Rough figures, taken from calculations and perturbed at random

With approximate HSE06, we obtain for the first-neighbour pair formed by a vacant Hf site and Sn at a site normally held by Hf in monoclinic HfO2 (remark: Sn_Hf–v_Hf(-4) may not be converged; some electrons of Sn_Hf–v_Hf(-6) may be the host's own; Sn_Hf–v_Hf(-6) may not be converged; Sn_Hf–v_Hf can rearrange into a lower defect; the host may rearrange around Sn_Hf–v_Hf(-6)) a (-4/-6) level measured from the valence band maximum of 5.1 eV.